Approximate values from a learned model for materials that may not exist (not first-principles results).

When Ca6Pt13Al4 [Im-3m] is calculated with ML-r2SCAN meta-GGA, the vibrational free energy (50 K) is 27.7 meV/atom.